Machine-learning estimates, not calculations

When P63/mmc Ta3AlC2(0001) on Fm-3m Li2S(110) is calculated with estimated r2SCAN+rVV10 (remark: this method failed a lab check: work of separation), the work of separation per unit area is 1.5 J/m².
We ran estimated r2SCAN+rVV10 on Fm-3m ZrB12(100) on Pnma BaI2(100) (remark: this method failed a lab check: work of separation) and found that its work of separation per unit area is 0.5 J/m².
When niobium(110)/lithium oxide (111) (antifluorite type) is calculated with estimated r2SCAN+rVV10 (remark: this method failed a lab check: a work of adhesion's change between two substrates), the interface separation energy is 0.7 J/m².
When zirconium(0001) on top of lead(II) oxide (100) is calculated with estimated r2SCAN+rVV10 (remark: this method failed a lab check: work of separation), the work of separation per unit area is 1.2 J/m².
When R-3m SnSb2Te4(0001) on P63/m Si3N4(10-10) is calculated with estimated r2SCAN+rVV10, the work of separation per unit area is 0.7 J/m².
When BaSiN2(010) on top of mercuric fluoride (110) is calculated with estimated r2SCAN+rVV10, the work of separation per unit area is 1.3 J/m².
When BaMoO3(100) on top of magnesium aluminate (100) is calculated with estimated r2SCAN+rVV10 (remark: this method failed a lab check: work of separation), the work of separation per unit area is 2.2 J/m².
When tin(110) on top of hexagonal niobium nitride (10-11) is calculated with estimated r2SCAN+rVV10, the work of separation per unit area is 2.7 J/m².